Machine-learning estimates, not calculations

Crystal	Symmetry	System	Functional	Result
zinc-blende CdTe	F-43m	F_Te-Sc_Cd complex	estimated HSE06	binding energy of the complex formed via F_Te(+1) + Sc_Cd(+1) → F_Te–Sc_Cd(+2) -0.05 eV
wurtzite BeO	-	complex of a Li_Be substitution and a N interstitial	ML-HSE06	pair binding energy (Li_Be(-1) + N_i(-1) → Li_Be–N_i(-2)) -0.51 eV
HfZrO4	Pc	nearest-neighbor pair of Re substituting for Hf and F substituting for O, an ordered alloy	ML-predicted HSE06	binding energy (positive if they attract) (F_O(+1) + Re_Hf(+2) → F_O–Re_Hf(+3)) -0.32 eV
o-HfO2	Pca21	Br on O's site next to Si on Hf's site	estimated HSE06	energy released by the reaction Br_O(+2) + Si_Hf(+1) → Br_O–Si_Hf(+3) 1.44 eV
zinc-blende SiGe	-	B at a site normally held by Si and the P_Si substitutional defect side by side, an ordered alloy	surrogate HSE06	binding energy when E_F lies at the valence band's top 0.28 eV
α-Al2O3	-	complex of As on the O sublattice and Fe occupying one Al site at nearest-neighbour separation	ML-estimated HSE06	energy released by the reaction As_O(+3) + Fe_Al(0) → As_O–Fe_Al(+3) 1.37 eV
4H-SiC	-	complex of Ga on the C site and S in place of one C atom	ML-predicted HSE06	binding energy (positive if they attract) (Fermi level at the valence band's top) -0.5 eV
m-ZrO2	-	Te substituting for O paired with an extra, interstitial Be atom	estimated HSE06	binding energy of the complex formed via Te_O(+4) + Be_i(+2) → Te_O–Be_i(+6) -0.83 eV
β-Si3N4	P63/m	Li on Si's site next to Si on N's site	ML-estimated HSE06	energy gain upon Li_Si(+1) + Si_N(+2) → Li_Si–Si_N(+3) 8.53 eV
zinc-blende GaAs	-	complex of Ta occupying one Ga site and substitutional C on the As site at nearest-neighbour separation	surrogate HSE06	energy lowering upon pairing, C_As(-1) + Ta_Ga(+2) → C_As–Ta_Ga(+1) 0.65 eV
diamond cubic Si	Fd-3m	nearest-neighbor pair of Pd substituting for Si and Be replacing a Si atom	estimated HSE06	binding energy of the pair in charge state -1 1.23 eV
α-quartz GeO2	P3121	Li on Ge's site next to Sc on Ge's site	ML-estimated HSE06	binding energy, neutral complex from neutral partners 2.46 eV